Estimates, from a fitted model

For each compound: ML-estimated band gap [eV]; ML-estimated Debye temperature [K]; ML-estimated average volume per atom [Å³]; ML-estimated Young's modulus [GPa]; ML-estimated total thermal conductivity [W/(m K)]
TbNaSiS4 = 3.49 269 22.7 47.8 1.43
Ge2S5Co2 = 1.20 287 18.03 71 4.98
Ba5Si2SO12 = 5.13 329 16.71 79 1.47
KInSnTe4 = 1.17 130 37.4 21.4 0.66
Tl0.95Ag0.05FeTe2 = 0.23 140 28.7 33.1 1.05
AgSc(SeO3)2 = 4.13 282 14.66 55 1.31
Pb0.71Ge0.29Se = 0.34 173 27.4 56 0.78
Nd(AgSe)3 = 1.17 187 23.5 51 0.487
sodium neodymium aluminum sulfide NaNdAl4S8 (Fddd) = 3.29 319 21.8 58 1.19
cobalt sulfide Co2S3 (Im-3m) = 0.45 452 14.82 148 7.7
Bi2B4O9 = 3.81 351 11.59 82 2.81
La2Co2Te2S3 = 0.64 248 22.6 81 1.34
Cs4GeAs0.2P3.8S12 (C2/c) = 2.72 157 29.5 17.2 0.71
Al1.02In1.96Ga1.02P3.68As0.32 = 2.13 361 22.9 102 7.0
CeDyMnTeP2 = 0.29 259 23.2 95 1.53
GaSbS3 = 2.13 221 24.2 39.7 1.39
CuGa0.99In0.01Se2 = 1.65 263 21.8 77 4.92
GeMg0.68Mn0.32N2 = 3.12 581 12.10 202 10.2
Hf7SiO12 = 3.46 443 12.08 239 3.53
KEuSn0.7Si0.3S4 (P21) = 1.56 201 26.1 33.2 1.08
RbCdAsSe3 (Cmcm) = 1.93 153 30.0 27.1 0.57
SmNb2O5F3 = 3.75 378 13.53 126 1.42
KSe3Ta = 0.70 160 27.1 33.6 0.76
tin gold sulfide SnAuS2 (R-3m) = 1.27 177 22.2 46.9 1.72
Er3WO6F3 = 3.97 376 12.23 169 1.79
Lu2NiMn0.9Fe0.1O6 = 1.54 416 10.68 211 2.66
samarium europium oxide Sm0.15Eu0.85O0.96 = 0.86 337 16.92 136 1.87
GeBaS3 = 3.06 227 26.7 40.5 1.07
CsGe0.85Sn0.15Br3 = 2.35 141 36.3 20.1 0.411
LuBa2O4 = 2.31 305 17.62 113 2.75
Ce2Te2.9S0.1 = 1.06 193 32.9 63 0.82
Ba6SiO8 (Fm-3m) = 4.19 290 19.18 91 1.09